Values estimated by a neural network (not simulated directly):

[ML-DFT-r2SCAN] Li₂CdO₄ (I4₁/a), at 300 K: lattice thermal conductivity at a grain size of 100 nm = 3.48 W/mK